Estimates, from a fitted model

# ML-estimated bulk modulus B [GPa]; ML-estimated melting point [K]; ML-estimated formation enthalpy [eV/at.]; ML-estimated polycrystalline shear modulus [GPa]
W0.75Mo0.25O3 | 91, 1438, -2.1, 65
Hf2C | 162, 2995, -0.8, 77
La0.9Lu0.1Ru2P2 | 106, 1934, -1.1, 72
Bi0.95S0.05 | 36.9, 555, 0.00, 13
BaCo4Sb12 | 91, 1193, -0.25, 56
HoSi2Ir3 | 222, 2349, -1.0, 110
H2RhO3 | 99, 834, -0.9, 42
In2Ba3Ge3O12 | 107, 1865, -2.5, 49
Fe3La2LiO8 | 148, 1724, -2.6, 67
Mo6YSe8 | 77, 1591, -0.80, 38
B2PbO4 | 62, 1134, -2.3, 36
SrAg2SnO4 | 92, 1409, -1.6, 27
MgN | 106, 1601, -0.69, 77
F3P | 5.1, 184, -2.4, 3.7
Sm1.98Bi0.02Ir2O7 | 199, 1941, -2.3, 75
CeCI3F | 16.3, 795, -1.5, 9